At the ML-HSE06 with spin–orbit coupling level, the Si0.71875Ge0.21875Sn0.0625/Ge0.40625Si0.59375 heterojunction, coherently strained to (110)-oriented GaAs (remark: this method failed a lab check) shows a CBO (Si0.59375Ge0.40625 relative to Si0.71875Ge0.21875Sn0.0625) of 0.03 eV.

According to ML-HSE06 with spin–orbit coupling, the GaSb/In0.625Ga0.375As0.75Sb0.25 heterojunction, coherently strained to (001)-oriented GaSb (remark: this method failed a lab check) has a CBO (In0.625Ga0.375As0.75Sb0.25 relative to GaSb) of -0.76 eV.

According to ML-HSE06 with spin–orbit coupling, the GaAs/In0.5Al0.5As0.4375P0.5625 heterojunction, coherently strained to (110)-oriented InAs0.5625P0.4375 (remark: this method failed a lab check) has a CBO (In0.5Al0.5As0.4375P0.5625 relative to GaAs) of 0.62 eV.

According to ML-HSE06 with spin–orbit coupling, GaAs0.4375P0.5625/AlAs0.9375P0.0625 on Al0.1875Ga0.8125P(001) (remark: this method failed a lab check) has a CBO (AlAs0.9375P0.0625 relative to GaAs0.4375P0.5625) of -0.55 eV.